Output of a DFT surrogate for materials that may not exist

Calculations on a film of tetragonal InGaSb2 (100) [zincblende (110)] on monoclinic Ba2Bi2O5 (10-1) with ML-r²SCAN+rVV10 with HSE06 band edges yield a valence offset (film less substrate) of 2.0 eV.
With ML-DFT (r2SCAN), we obtain for a (10-10)-oriented DyInAl2O6 surface (R3) a surface energy of 1.6 J/m2.